Estimates, from a fitted model

Each compound, then its ML-estimated formation enthalpy [eV/atom]
HfO6Sn2, -2.59
Fe2Se3, -0.35
FeGe3, -0.04
orthorhombic BeSb [Pbca, #61], -0.02
VSiO4, -2.78
TbNO, -2.47
Ni2C6, 0.36
SbF5, -2.26
SrCsCl3, -2.66
NaReSe4, -0.48
Lu2ScHO5, -3.40
Fe(SbO3)2, -1.63
Rh2FeP, -0.55
InHg4As3.94Cl2.06, -0.32
ZrSi0.0282C0.9118, -1.06
ScBr3, -1.99